According to ML-r2SCAN+rVV10, a-HfO2-Y2O3-SiO2 (24.1 mol% SiO2 and 14.9 mol% Y2O3, balance HfO2) (remark: a learned potential made the glass) has a formation energy per atom of -3.61 eV atom⁻¹.

At the ML-DFT (r2SCAN) level, C7Fe78Hf15 amorphous alloy (remark: a learned potential made the glass; the modulus is about 15% above a fully relaxed glass's) shows a Young modulus of 136 GPa.

At the ML-hybrid DFT (HSE06) level, Ag3Cr12Ge2I3O24S2 in #11 shows an electronic dielectric constant of 4.59.

At the ML-r2SCAN+rVV10 level, a-Si0.64Al0.3B0.06OxNy (N/(N+O) = 0.5) (remark: a learned potential made the glass) shows a mass per unit volume of 2.84 g cm⁻³.